{"compound": "HgNa₄Ba₃P₄", "space_group": "P1, triclinic", "method": "ML-r2SCAN+rVV10", "hole effective mass [mₑ]": 1.0}